Estimates, from a fitted model

# ML-estimated thermal conductivity [W/mK]; ML-estimated Youngs modulus [GPa]; ML-estimated Debye temperature [K]
LaSbSe₂S, 0.9, 57, 210
Cs4BeZnTe4, 0.60, 21, 130
Ag3SbSe3 (R3m), 0.26, 18, 120
Li₂DyYF₈, 4.0, 90, 400
Cu₃TaS₃.₉Se₀.₁, 3.4, 60, 260
Si₄.₂₂₂O₀.₀₅N₀.₉₅, 17, 150, 580
FeBi2O4, 1.9, 67, 240
Cd₀.₂₄Mn₀.₇₆Se, 2.7, 35, 180
Ba₄Zr₃O₁₀, 2.8, 190, 480
Yb₃Al₄.₇₅Ga₀.₂₅O₁₂, 6.0, 270, 610
Rb2In2As3, 1.4, 37, 180
Cu₃NbS₃.₅₈Se₀.₄₂, 2.9, 65, 290
Rb₀.₂Tl₀.₈AgSe, 0.24, 34, 140
CuCo₀.₆Si₁.₄S₄, 1.7, 62, 310
tetragonal Be₃Hf₂S₇ (P4₂/mnm, #136), 2.6, 100, 350
cubic Si₇Pb (Fd-3m, #227), 13, 120, 410